Q: What does ML-r²SCAN+U give for triclinic AgCo2F6 [P-1] (remark: without LO-TO splitting)?
A: The top zone-centre optical mode is 456 1/cm.

Q: What does ML-r²SCAN with HSE06's shift give for a-Se0.44As0.39Ge0.17 (remark: a learned potential made the glass; this method failed a lab check)?
A: The predicted band gap energy by the Tauc method is 1.3 eV.

Task: estimate the ML-r²SCAN+rVV10 result for monoclinic KTlGeSe3 [C2/m].
Answer: predicted energy gap 1.5 eV

Q: What does ML-HSE06 + spin-orbit coupling give for the junction between InP and AlAs1−xSbx (x = 0.375), pseudomorphic on GaSb(001) (remark: this method failed a lab check)?
A: The conduction band offset E_c(AlAs0.625Sb0.375) − E_c(InP) is 0.5 eV.

Task: estimate the ML-r²SCAN result for NiSi2 on β-Ga2O3(100).
Answer: interfacial energy 0.5 J/m2

Q: What does ML-r²SCAN give for the (0001) surface of K2Yb7 [P-3m1]?
A: The E_vac − E_F is 2.3 eV.

Q: What does ML-r²SCAN give for the CoTa/a-HfO2 interface, with 7 O/nm² at the interface (remark: a learned potential made the glass)?
A: The unrelaxed work of separation is 2.9 J/m2.

Task: estimate the ML-r²SCAN+rVV10 with HSE06 band edges result for α-BaCu2Se2(100)/cubic InSb(110).
Answer: valence band offset E_v(BaCu2Se2) − E_v(InSb) -0.5 eV